Sr₂Ca₂As₂O(1 1 0) surface in I4/mmm, from the bulk band edges by ML-HSE -> ionization potential 2.63 eV